Approximate values from a learned model

Calculations on In0.875Ga0.125As0.375P0.625/In0.875Al0.125As on GaSb(001) with ML-HSE06 + SOC (remark: this method failed a lab check) yield a CBM of the second layer relative to the first layer of -0.12 eV.
With ML-DFT (r2SCAN), we obtain for amorphous Y53Hf47 oxynitride with 83% N (remark: a learned potential made the glass) a static dielectric constant of 22.6.
Calculations on In3Mn2Ru in P4/mmm, tetragonal with ML-DFT (r2SCAN) yield a plasma frequency ω_p of 3.43 eV.
With ML-hybrid DFT (HSE06), we obtain for AgAu3Al4O8 in Pmma, orthorhombic a heat of formation of -1.96 eV per atom.